Formula	Space group	Theory	Remark	Result
Rh5P4	P3m1, trigonal	ML-r²SCAN	-	predicted electronic band gap 0.00 eV
ScZn/AlN (10-10) Schottky junction	-	ML-r²SCAN with HSE06 band edges	this method failed a lab check	n-type Schottky barrier height 2.46 eV
Mg4Pt(211) surface	Im-3m, cubic	an ML model of the study of adsorption in HSE06+D4 (starting from r²SCAN's structures)	-	CO adsorption energy (HSE06+D4) -1.13 eV
ThRb3F7	Cm, monoclinic	ML-r²SCAN	-	hole effective mass 19.6 m0
Ag (001) deposited on BaO (110)	-	ML-r²SCAN+rVV10 with HSE06 band edges	-	n-type Schottky barrier height 1.16 eV
Mn8PoGe	I4/mmm, tetragonal	ML-r²SCAN	-	Drude plasma frequency 2.82 eV
SeS2F18(11-20) surface	P31, trigonal	ML-r²SCAN+rVV10	-	surface formation energy 0.09 J/m^2
La6CSe5	Pnma, orthorhombic	ML-r²SCAN	-	bulk modulus 70 GPa